Rough figures, taken from calculations and perturbed at random

## α-quartz GeO2 (P3121), interstitial H next to interstitial H
approximate HSE06 results
binding energy (positive if they attract) (H_i(+1) + H_i(+1) → H_i–H_i(+2)): -0.23 eV

## monoclinic hafnium dioxide (P21/c), substitutional Sn on the Hf site next to F at an interstitial site (Sn_Hf–F_i)
approximate HSE06 results
remark: Sn_Hf–F_i can rearrange into a lower defect; F_i can rearrange into a lower defect
binding energy (positive if they attract) (Sn_Hf(0) + F_i(-1) → Sn_Hf–F_i(-1)): 0.15 eV

## diamond cubic Si (Fd-3m), Ga on Si's site next to Se on Si's site
approximate HSE06 results
binding energy (positive if they attract) (Fermi level at mid-gap): 1.17 eV

## 4H-silicon carbide, C antisite on the Si site next to a Si vacancy defect (C_Si–Vac_Si)
approximate HSE06 results
remark: C_Si–v_Si can rearrange into a lower defect; v_Si can rearrange into a lower defect
binding energy (positive if they attract) (C_Si(0) + v_Si(-3) → C_Si–v_Si(-3)): 0.08 eV

## zinc-blende InP (F-43m), O on P's site next to a vacancy of P
approximate HSE06 results
remark: the host may rearrange around O_P–v_P(0)
binding energy (positive if they attract) (O_P(+1) + v_P(-1) → O_P–v_P(0)): 0.58 eV

## c-indium sesquioxide, substitutional Al on the In site next to substitutional W on the In site (Al_In–W_In)
approximate HSE06 results
binding energy (positive if they attract) (Al_In(0) + W_In(+3) → Al_In–W_In(+3)): 0.41 eV

## molybdenite (molybdenum(IV) sulfide) (P63/mmc), substitutional C on the S site next to substitutional Se on the S site (C_S–Se_S)
approximate HSE06 results
remark: C_S–Se_S(-1) has its parts in two layers
binding energy (positive if they attract) (C_S(-1) + Se_S(0) → C_S–Se_S(-1)): -0.28 eV

## β-gallia (C2/m), H at an interstitial site next to an O self-interstitial (H_i–O_i)
approximate HSE06 results
binding energy (positive if they attract) (H_i(+1) + O_i(0) → H_i–O_i(+1)): 0.39 eV